Mn2CoSnS4 (I-42m), Mn migration by the interstitial mechanism, charge: 1, path: the easiest
functional: ML-HSE06 on a learned potential's paths
migration energy ΔE_m: 0.87 eV

cubic TbZn(100) on a hexagonal CaP(10-10) substrate
functional: ML-r²SCAN+rVV10
remark: this method failed a lab check
interface separation energy: 1.94 J m-2

P63/mmc Zr(0001) on P42/nmc ZrO2(101)
functional: ML-r²SCAN+rVV10 with HSE06 band edges
remark: this method failed a lab check
electron injection barrier: 0.98 eV

interface between Ti2N and O-terminated diamond(110)
functional: ML-r²SCAN with HSE06 band edges
remark: this method failed a lab check
electron injection barrier: 3.22 eV

(101) Pt2CoFe6 surface (I4/mmm, #139)
functional: ML-r2SCAN
work function φ: 4.18 eV

cadmium gallium telluride (CdGa2Te4) (I-4, #82)
functional: ML-r²SCAN and r²SCAN+rVV10
static ε_r: 11.4

Mo(110)/HfSiO4(101) (zircon type) interface
functional: ML-r²SCAN+rVV10 with HSE06 band edges
electron injection barrier: 2.97 eV

interface of SrTiO3 with BaZr0.5Ti0.5O3, pseudomorphic on SrTiO3(001)
functional: an ML model of a dielectric-dependent hybrid+SOC
remark: this method failed a lab check
band offset VBM(SrTiO3) − VBM(BaZr0.5Ti0.5O3): 0.38 eV